Calculated results with some random noise added

[approximate DFT-r2SCAN] carbon (space group Fd-3m), interstitial S diffusion, diamond-cubic, neutral charge state: energy barrier for three-dimensional migration = 4.29 eV
[approximate DFT-HSE06] m-hafnia, native O interstitial complexed with Zr at the Hf position (O_{i}–Zr_{Hf}): binding energy (energy released on pairing) for Fermi level at the conduction band minimum = 0.1 eV
[approximate DFT-HSE06] monoclinic zirconium dioxide (space group P2_1/c), Ta at the Zr position complexed with Cl at the O position (Ta_{Zr}–Cl_{O}): binding energy (energy released on pairing) for neutral defects = 0.19 eV
[approximate DFT-HSE06] alpha-aluminum oxide, C at the O position complexed with C at the O position (C_{O}–C_{O}) (remark: C_O–C_O(+8) may not be converged; C_O–C_O(+6) may not be converged; the host may rearrange around C_O–C_O(+8); a level of C_O–C_O may be missing): (8+/6+) charge transition level above the VBM = 0.25 eV
[approximate DFT-HSE06] quartz (silicon dioxide) (space group P3_221), Na interstitial complexed with C at the O position (Na_{i}–C_{O}) (remark: C_O–Na_i(+1) is lower with its parts further apart): binding energy (energy released on pairing) for C_{O}× + Na_{i}• ⇌ (C_{O}–Na_{i})• = -0.04 eV
[approximate DFT-r2SCAN] ordered In0.5Ga0.5As (space group P-4m2), migration of the Te_{As}–V_{As} pair, ordered zinc-blende, 2+ charge state (remark: The guest and the vacancy have formal charges of one sign, so they may repel, and be kept together only by the definition; In r2SCAN, at the highest saddle, a mostly filled level lies 0.22 eV above the host's conduction edge, so with that method's gap the defect may not hold this charge there): energy barrier for migration within the (0 0 1) plane = 2.63 eV
[approximate DFT-HSE06] wurtzite GaN (space group P63mc), In on Ga's site next to a vacancy of N: binding energy (energy released on pairing) for In_{Ga}× + V_{N}••• ⇌ (In_{Ga}–V_{N})••• = 0.42 eV
[approximate DFT-HSE06] rhombohedral perovskite LAO, Sr at the La position complexed with Ca at the La position (Sr_{La}–Ca_{La}): binding energy (energy released on pairing) for Ca_{La}× + Sr_{La}× ⇌ (Ca_{La}–Sr_{La})× = 0.43 eV
[approximate DFT-HSE06] indium(III) oxide (space group Ia-3), interstitial Si diffusion, bixbyite, 4+ charge state: energy barrier for three-dimensional migration = 2.18 eV
[approximate DFT-HSE06] β-Ga2O3 (space group C2/m), Ca on Ga's site next to Fe on Ga's site: donor ionization energy (+/0) = 3.96 eV
[approximate DFT-HSE06] GaP (space group F-43m), Ar migration by the interstitial mechanism, zinc-blende, charge 0: energy barrier for three-dimensional migration = 1 eV
[approximate DFT-HSE06] w-aluminum nitride, Ca at the Al position complexed with B at the Al position (Ca_{Al}–B_{Al}): binding energy (energy released on pairing) for B_{Al}× + Ca_{Al}′ ⇌ (B_{Al}–Ca_{Al})′ = 0.33 eV
[approximate DFT-HSE06] zinc-blende GaAs (space group F-43m), S on As's site next to a vacancy of As (remark: S_As–v_As can rearrange into a lower defect; v_As can rearrange into a lower defect): binding energy (energy released on pairing) for S_{As}• + V_{As}• ⇌ (S_{As}–V_{As})•• = -0.09 eV
[approximate DFT-HSE06] cubic Y2O3 (space group Ia-3), interstitial O next to interstitial O: binding energy (energy released on pairing) for Fermi level at the host's own trapped hole's level = -0.81 eV
[approximate DFT-HSE06] 4H-silicon carbide (space group P6_3mc), Si monovacancy complexed with Ge at the Si position (V_{Si}–Ge_{Si}) (remark: Ge_Si–v_Si can rearrange into a lower defect): (2−/3−) charge transition level below the CBM = 0.63 eV
[approximate DFT-HSE06] diamond cubic silicon (space group Fd-3m), Fe interstitial complexed with a substitutional Al impurity (Fe_{i}–Al_{Si}): binding energy (energy released on pairing) for Al_{Si}′ + Fe_{i}• ⇌ (Al_{Si}–Fe_{i})× = 0.6 eV